Approximate values from a learned model

Ag6Au5 in #12 by ML-DFT-r2SCAN → plasma frequency 7.4 eV
Ge0.65Sr0.35O1.65 glass by ML-r2SCAN+rVV10 (remark: a learned potential made the glass) → formation energy per atom (E_form) -2.2 eV atom⁻¹
Se0.62Ge0.3Sb0.08 glass by ML-DFT-r2SCAN (remark: a learned potential made the glass) → static relative permittivity ε_r 12
ferroelectric CsH2O4P by ML-DFT-r2SCAN (remark: without LO-TO splitting) → maximum zone-center phonon frequency (no LO-TO splitting) 2960 cm-1
silicon boron oxynitride glass (Si0.9B0.1O1.232N0.479) by ML-r2SCAN+rVV10 (remark: a learned potential made the glass) → formation energy per atom (E_form) -2.3 eV atom⁻¹
CaSi/InP(110) by ML-DFT-r2SCAN → γ_int -0.5 J m⁻²
CrSe3Si in #148, (10-10) surface plane, from the bulk band edges by ML-r2SCAN+rVV10 → ionization potential (IP) 5.8 eV
Hf in #194, Ge at infinite dilution by ML-DFT-r2SCAN → enthalpy of solution from the pure element -0.6 eV